Surrogate-model predictions for known or invented materials (not first-principles results):

HfGa4C4 [P-3m1], Ga migration by the vacancy mechanism, path: the easiest; ML-r2SCAN on a learned potential's paths; diffusion energy barrier 1.29 eV
CuS2 on GaP(001); ML-r2SCAN with HSE06 band edges (remark: this method failed a lab check); Schottky barrier height for electrons 1.14 eV
Ra3La2O6 [#139], oxygen interstitial migration, ion charge: -2, path: the easiest; ML-HSE06 on a learned potential's paths; diffusion energy barrier 1.11 eV
Cs2CdSe2 [Ibam]; ML-r2SCAN+rVV10; bulk modulus 19.6 GPa